crystal	theory	d_min (film–substrate) [Å]
AuSn4(001)/cubic HfO2(110) junction, lattice match 2	ML-r²SCAN+rVV10	2.1
Au(100)/CuCrO2(1-102) junction	ML-r²SCAN+rVV10	2.5
SbI3(0001)/CuBS2(101) junction	ML-r²SCAN+rVV10	2.6
Pnma MoO3(100) on P-3m1 CaZn2As2(0001)	ML-r²SCAN+rVV10	2.1
KLaO2(10-14)/Cs2Se3(010) junction	ML-r²SCAN+rVV10	2.9
WSi2(001)/NbRu(101) junction	ML-r²SCAN+rVV10	2.3
tetragonal ZrO2(001)/TiB2(10-12) junction	ML-r²SCAN+rVV10	1.7
Fm-3m LaN(100) on Fm-3m RbI(100)	ML-r²SCAN+rVV10	3.4
LaBO3(101)/CaMg2As2(0001) junction	ML-r²SCAN+rVV10	2.0
RhTe(10-10)/Mo2N(001) junction	ML-r²SCAN+rVV10	2.7
Ti2AlN(0001)/BiOBr(001) junction	ML-r²SCAN+rVV10	2.5
CrB4(001)/TaON(100) junction	ML-r²SCAN+rVV10	1.5
ZrTe2(0001)/Sc2O3(100) junction	ML-r²SCAN+rVV10	2.5
Fm-3m LiCl(100) on R-3m Bi2Se3(0001)	ML-r²SCAN+rVV10	3.3
TiS3(001)/AgI(110) junction, lattice match 2	ML-r²SCAN+rVV10	3.2
NiS(11-20)/YMg(100) junction	ML-r²SCAN+rVV10	2.5
HfH2(101)/YGe(010) junction	ML-r²SCAN+rVV10	2.2
MgAl2O4(110)/NaCl(100) junction	ML-r²SCAN+rVV10	2.2
BaMoO3(100)/ZrSiO4(110) junction	ML-r²SCAN+rVV10	2.0
Si3Ge(110) [diamond structure (100)]/Zn3Mo2O9(001) junction	ML-r²SCAN+rVV10	1.7
BaF2(111)/LuPO4(100) junction	ML-r²SCAN+rVV10	2.1
AlF3(10-14)/Ge(100) junction	ML-r²SCAN+rVV10	2.1
Ti2O(0001)/MoSe2(0001) junction, lattice match 2	ML-r²SCAN+rVV10	2.5
Nd(0001)/CsPbF3(110) junction	ML-r²SCAN+rVV10	2.3